{"compound": "ordered MgTe0.5Se0.5", "space_group": "P-4m2, tetragonal", "system": "calculated at 300 K", "method": "ML-r2SCAN", "heat-capacity-weighted anharmonic phonon linewidth as a percentage of frequency": 0.80}
{"compound": "Ba2NiPt3Al4", "space_group": "P-4m2", "method": "ML-r2SCAN", "single-crystal elastic constant C44 [GPa]": 31.2}
{"compound": "MgSr2Li4Si2N6", "space_group": "C2/m, monoclinic", "system": "calculated at 300 K", "method": "ML-r2SCAN", "heat-capacity-weighted anharmonic phonon linewidth as a percentage of frequency": 2.58}
{"compound": "thorium silicate", "space_group": "I41/amd, tetragonal", "method": "ML-r2SCAN", "vibrational free energy F_vib at T = 298 K [meV per atom]": 55}